Neural-network predictions.

compound  space group  functional  shear modulus [GPa]
Al3 Ge9 N20 O1 Ra1 Sm5  P1  ML-r²SCAN  79
Cr3 La4 Mn1 O12  P1̄  ML-r²SCAN+U  88
Mg1 Na1 Sb1  Pbca  ML-r²SCAN  21
Ge1 Hf2 O6  P3₂12  ML-r²SCAN  93
Al2 Fe18 O44 S3 Sc6  P1̄  ML-r²SCAN+U  61
Co1 Ta1 Te2  P2₁/c  ML-r²SCAN  16
Ag2 Se2 Sr2 Te1  C2/m  ML-r²SCAN+rVV10  18
Cu1 O2 Sr1  P4/mmm  ML-r²SCAN+U+rVV10  76
O22 Rh7 Tl7 Zn2  P4̄b2  ML-r²SCAN  67
O2 Sc5 Si2  P3m1  ML-r²SCAN  59
Cu1 In1 Li2  F4̄3m  ML-r²SCAN  28
Hg3 In2 Mg1 Se6 Te1  P1̄  ML-r²SCAN  14